# Surrogate-model predictions for real and hypothetical materials (not first-principles results)

formula, theory, remark, electron barrier [eV]
GaN covered by amorphous Ti2Y2O7, ML-r²SCAN with hybrid band edges, a learned potential made the glass; this method failed a lab check, 1.1
GaN covered by amorphous Sc0.9Lu0.1O1.29P0.14, ML-r²SCAN with hybrid band edges, a learned potential made the glass; this method failed a lab check, 1.8
amorphous Dy0.5Nb0.5O1.22N0.52 on monolayer MoS2, ML-r²SCAN with hybrid band edges, a learned potential made the glass; this method failed a lab check; 4f levels left out, 1.5
4H-SiC covered by amorphous Hf0.8Zr0.2O2, ML-r²SCAN with hybrid band edges, a learned potential made the glass; this method failed a lab check, 0.8
InGaSb2 covered by amorphous Ga0.9Mg0.1O1.45, ML-r²SCAN with hybrid band edges, a learned potential made the glass; this method failed a lab check, 0.9
ML MoTe2 covered by amorphous Mg0.9P0.1O1.15, ML-r²SCAN with hybrid band edges, a learned potential made the glass; this method failed a lab check, 2.6
GaN covered by amorphous La0.8Lu0.2O1.5, ML-r²SCAN with hybrid band edges, a learned potential made the glass; this method failed a lab check, 1.6
4H-SiC covered by amorphous Ba0.6Si0.4O1.02N0.25, ML-r²SCAN with hybrid band edges, a learned potential made the glass; this method failed a lab check, 0.7
4H-SiC covered by amorphous Al0.6As0.4O1.16N0.5, ML-r²SCAN with hybrid band edges, a learned potential made the glass; this method failed a lab check, 0.5
InGaAs2 covered by amorphous AlAsO4, ML-r²SCAN with hybrid band edges, a learned potential made the glass; this method failed a lab check, 2.6
amorphous Si0.9Ba0.1O1.9 on 4H-SiC, ML-r²SCAN with hybrid band edges, a learned potential made the glass; this method failed a lab check, 2.7
amorphous Zr0.6Hf0.4O2 on monolayer WS2, ML-r²SCAN with hybrid band edges, a learned potential made the glass; this method failed a lab check, 1.6